Formula	Symmetry	Case	Theory	Remark	Result
tetragonal Ir2CdBa5	I4/mcm, tetragonal	-	ML-r2SCAN+rVV10	-	estimated Eg 0.0 eV
Ge28Te35Se37 glass (at.%)	-	-	ML-r2SCAN+rVV10	a learned potential made the glass	elastic modulus 18 GPa
orthorhombic SrSbO2Cl	Cmcm, orthorhombic	Cl on the Sr site (ClSr)	an ML model of the study of a defect (r2SCAN, against HSE06's band edges)	further charges may be stable	defect formation energy for a midgap Fermi level, minimized over the allowed atomic chemical potentials 2.1 eV
(HfO2)0.74(TiO2)0.219(Al2O3)0.042 glass	-	-	ML-r2SCAN with HSE06's shift	a learned potential made the glass; this method failed a lab check	estimated optical band gap (Tauc) 4.3 eV
tetragonal Zr3SiO8	I-42m, tetragonal	H interstitial defect (H_i)	an ML model of the study of a defect (r2SCAN, against HSE06's band edges)	further charges may be stable	defect formation energy for a midgap Fermi level, minimized over the allowed atomic chemical potentials 1.1 eV
Cu6BaWSe8	F-43m	neutral Ba vacancy, Ba-rich	ML-r2SCAN	-	defect formation enthalpy ΔHf 5.5 eV
two-layer NiSeO3	-	-	ML-r2SCAN+rVV10	this method failed a lab check	work of adhesion (Wad) 0.34 J m-2
tetragonal TcMg2KN4	I-4m2, tetragonal	-	ML-r2SCAN	-	me* 1.0 m0